Machine-learning estimates, not calculations

Formula & Theory & Remark & Work of separation W_sep [J m⁻²] \\
\hline
CaTiSiO5(100) with a Ta(110) overlayer & estimated r2SCAN+rVV10 & this method failed a lab check: work of separation & 2.17 \\
F-43m BeS(111)B on P-3m1 SnSe2(0001) & estimated r2SCAN+rVV10 & - & 0.44 \\
Na2PtO2(011) with a CaCO3(10-14) overlayer & estimated r2SCAN+rVV10 & - & 0.79 \\
Ti9Se2(010) with a hexagonal Co(0001) overlayer & estimated r2SCAN+rVV10 & - & 3.21 \\
Pm-3m HfRu(110) on Pm-3m RbCaF3(110) & estimated r2SCAN+rVV10 & this method failed a lab check: work of separation & 1.05 \\
Ag2GeS3(110) with an AuSn(10-11) overlayer & estimated r2SCAN+rVV10 & this method failed a lab check: work of separation & 0.88 \\
In(101)–C-terminated Ti3AlC(111) interface & estimated r2SCAN+rVV10 & this method has passed no lab check, and failed one on pairs that react & 2.11 \\
cubic GeTe(110) with a MgSc2S4(110) overlayer & estimated r2SCAN+rVV10 & - & 0.53 \\
NaBr(100) with a LiI(100) overlayer & estimated r2SCAN+rVV10 & - & 0.42 \\
La2O2Se(01-11) with an Al(100) overlayer & estimated r2SCAN+rVV10 & this method failed a lab check: work of separation & 0.83 \\
AgGaS2(101) with an YAg(111) overlayer & estimated r2SCAN+rVV10 & this method failed a lab check: work of separation & 2.61 \\
TiPtSn(110) with a Ca2Si(100) overlayer & estimated r2SCAN+rVV10 & - & 1.61 \\
NdAlO3(0001) with a ScTaO4(010) overlayer & estimated r2SCAN+rVV10 & - & 1.86 \\
SrHCl(001) with a PdHg(101) overlayer & estimated r2SCAN+rVV10 & this method failed a lab check: work of separation & 0.35 \\
BaTe2(112) with a TaSe3(10-2) overlayer & estimated r2SCAN+rVV10 & this method failed a lab check: work of separation & 0.4 \\
ThRh3(100) with a MnPd(001) overlayer & estimated r2SCAN+rVV10 & - & 5.55 \\
Bi2Ir2O7(110) with a Hf3Si2(110) overlayer & estimated r2SCAN+rVV10 & - & 6.36 \\
PtP2(100) with a Ge(110) overlayer & estimated r2SCAN+rVV10 & - & 2.17 \\
PtTe(0001) with a Ti2InN(0001) overlayer & estimated r2SCAN+rVV10 & - & 2.72 \\
CaZn2As2(0001) with a NdPt2(111) overlayer & estimated r2SCAN+rVV10 & this method failed a lab check: work of separation & 2 \\
Pnnm InS(100) on Pnma CaSnO3(010) & estimated r2SCAN+rVV10 & - & 0.84 \\
YPt2(100) with a TiSb2(101) overlayer & estimated r2SCAN+rVV10 & - & 2.65 \\
P63/mmc Ti2AlC(0001) on Pm-3m ThTe(111) & estimated r2SCAN+rVV10 & - & 2.61 \\
YPO4(110) with a Ti3Al(0001) overlayer & estimated r2SCAN+rVV10 & this method failed a lab check: work of separation & 1.8 \\
YScO3(100) with a Pb2O3(100) overlayer & estimated r2SCAN+rVV10 & - & 1.02 \\
SrF2(110) with a V3B2(110) overlayer & estimated r2SCAN+rVV10 & this method failed a lab check: work of separation & 1.21 \\
tetragonal HfO2(001) with a ZnSe(100) overlayer & estimated r2SCAN+rVV10 & - & 0.46 \\
Pm-3m PrCd(100) on Ia-3 AgSbF6(110) & estimated r2SCAN+rVV10 & this method failed a lab check: work of separation & 4.95 \\
ZrIr3(111) with a cubic La(111) overlayer & estimated r2SCAN+rVV10 & - & 3.67 \\
LaTaO4(001) with a rhombohedral LaAlO3(10-14) overlayer & estimated r2SCAN+rVV10 & - & 1.79 \\
V3S(110) with a ThIr5(10-10) overlayer & estimated r2SCAN+rVV10 & - & 4.31 \\
ε-GaSe(0001) with a Nb3B4(001) overlayer & estimated r2SCAN+rVV10 & this method failed a lab check: work of separation & 1.17 \\